Properties predicted by machine learning for real and hypothetical materials (not calculations):

ML-r2SCAN meta-GGA gives LiTi<sub>2</sub>VGaPt<sub>3</sub> in P4/mmm, tetragonal an estimated band gap of 0.00 eV.

ML-DD-RSH-CAM gives substitutional silver on the gallium site in MnGa<sub>2</sub>Se<sub>3</sub>S in P1, triclinic (remark: further charges may be stable) a transition level above valence band (+1/0) of 0.38 eV.

ML-GGA-PBEsol gives MnV<sub>2</sub> in I4/mmm, tetragonal a phonon-limited resistivity at 300 K of 11.8 μΩ cm.

an ML model of a dielectric-dependent hybrid + SOC gives the junction between KTaO<sub>3</sub> and La<sub>0.5</sub>Y<sub>0.5</sub>ScO<sub>3</sub>, coherently strained to (001)-oriented SrTiO<sub>3</sub> (remark: this method failed a lab check) a hole barrier from the first layer into the second of -0.24 eV.

ML-r2SCAN+rVV10 gives the YTe<sub>2</sub>Se bilayer (remark: this method failed a lab check) a work of separation of 0.387 J/m².

ML-r2SCAN with HSE06's shift predicts that BZrON glass (43.8 at.% B, 3.3 at.% Zr, 14.3 at.% O and 38.6 at.% N) (remark: a learned potential made the glass; this method failed a lab check) has an estimated Tauc gap of 3.96 eV.

ML-r2SCAN+rVV10 with HSE06 band edges gives a film of Nb<sub>3</sub>B<sub>2</sub> (100) on Ag<sub>2</sub>BaSnS<sub>4</sub> (001) (remark: this method failed a lab check) an electron barrier of 0.82 eV.

ML-HSE06 + SOC predicts that the junction between In<sub>0.3125</sub>Al<sub>0.6875</sub>N and Al<sub>0.75</sub>Ga<sub>0.25</sub>N, coherently strained to (0001)-oriented GaN (remark: this method failed a lab check) has a hole barrier from the first layer into the second of 0.42 eV.

ML-r2SCAN meta-GGA predicts that a (2 1 1)-oriented surface of Si in Pm-3n, cubic has a surface energy of 1.22 J/m².

ML-r2SCAN meta-GGA gives YHf<sub>7</sub>Sc<sub>4</sub>N<sub>12</sub> in Cm, monoclinic a plasma frequency of 5.82 eV.

ML-r2SCAN meta-GGA predicts that CaNiSn<sub>3</sub> in I4mm, tetragonal has a plasma frequency of 4.28 eV.

ML-r2SCAN meta-GGA gives a (0001)-oriented surface of Hf<sub>9</sub>W<sub>4</sub>B in P6<sub>3</sub>/mmc, hexagonal a work function of 3.45 eV.

ML-r2SCAN meta-GGA gives Ta2W3Si10 in C2/m an estimated band gap of 0.00 eV.

ML-r2SCAN meta-GGA gives LiPt2Ag2 in P63/mmc a bulk modulus of 136 GPa.

ML-r2SCAN with HSE06 band edges predicts that substitutional tin on the indium site in AgInW<sub>2</sub>O<sub>8</sub> in P2/c, monoclinic (Δμ at the growth limit of lowest defect ΔH<sub>f</sub>) (remark: further charges may be stable) has a formation energy with Fermi level in mid gap of 0.66 eV.

ML-r2SCAN meta-GGA predicts that a (1 0 0)-oriented surface of ZnSb<sub>2</sub> in P2<sub>1</sub>/c, monoclinic (from the bulk band edges) has an ionization energy of 4.34 eV.

ML-HSE06 + SOC predicts that the junction between ZnS<sub>0.75</sub>Te<sub>0.25</sub> and Al<sub>0.5</sub>Ga<sub>0.5</sub>As<sub>0.75</sub>Sb<sub>0.25</sub>, coherently strained to (001)-oriented GaAs (remark: this method failed a lab check) has a hole barrier from the first layer into the second of -0.90 eV.

an ML model of a learned potential gives amorphous Ge14Si8Te78 a density of 5.15 g/cm³.

ML-RPBE gives a (2 0 -1)-oriented surface of Mg<sub>2</sub>Si<sub>2</sub>SbP<sub>3</sub> in C2, monoclinic an adsorption energy of H by RPBE of -0.15 eV.

ML-r2SCAN meta-GGA gives the (10-12) surface of AgSbTeO6 in P-31c (from the bulk band edges) an ionization energy of 6.69 eV.

ML-r2SCAN meta-GGA gives VY<sub>5</sub>Cr<sub>2</sub> in I4/mmm, tetragonal an estimated band gap of 0.00 eV.

ML-r2SCAN meta-GGA predicts that a (0 0 1)-oriented surface of Ac<sub>2</sub>MoO<sub>6</sub> in I-42m, tetragonal (from the bulk band edges) has an ionization energy of 6.36 eV.

ML-r2SCAN meta-GGA predicts that Sr<sub>2</sub>Cu<sub>3</sub>AgAs<sub>4</sub> in P-4m2, tetragonal has a formation energy of -0.56 eV per atom.

ML-r2SCAN, quasi-harmonic to first order predicts that ZrTiMn<sub>2</sub>Si<sub>2</sub>Ge<sub>2</sub> in P2<sub>1</sub>, monoclinic has a mean linear thermal expansion at 300 K by r2SCAN of 11.9 10⁻⁶/K.

ML-r2SCAN meta-GGA predicts that a (01-18)-oriented surface of HfTaCN in R3m, rhombohedral has a work function of 2.94 eV.

ML-GGA-PBEsol predicts that Zr<sub>2</sub>Nb<sub>12</sub>N in Pc, monoclinic has an estimated band gap of 0.00 eV.

ML-r2SCAN+rVV10 gives K₃Ce₂USe₆ in #12 a formation energy of -1.90 eV per atom.

ML-r2SCAN meta-GGA gives Si-Sr-Ti-O glass (cation ratio Si:Sr:Ti = 83:12:5) (remark: a learned potential made the glass) a formation energy of -2.98 eV/atom.

ML-r2SCAN+rVV10 gives Be<sub>16</sub>H<sub>13</sub>Cl<sub>2</sub>N<sub>3</sub>Se in C2/c, monoclinic an electron effective mass of 1.15 electron masses.

ML-r2SCAN meta-GGA predicts that K15Rb2Sb6PdAu5 in P1 has an electronic permittivity by r2SCAN of 6.19.

ML-r2SCAN+rVV10 gives RuAl(110) on KCl(001) (rock salt structure) (remark: this method failed a lab check) a work of separation of 0.41 J/m².

an ML model of a dielectric-dependent hybrid + SOC gives the junction between CaZrO<sub>3</sub> and Ba<sub>0.5</sub>Pb<sub>0.5</sub>Hf<sub>0.25</sub>Ge<sub>0.75</sub>O<sub>3</sub>, coherently strained to (001)-oriented Ba<sub>0.5</sub>Pb<sub>0.5</sub>TiO<sub>3</sub> (remark: this method failed a lab check) a hole barrier from the first layer into the second of -0.88 eV.